Approximate values from a learned model for possibly hypothetical materials (not first-principles results)

Within ML-HSE06 hybrid DFT, C2H9CaNO7P2 (space group Cc, monoclinic) is found to have an estimated electronic band gap of 7.3 eV.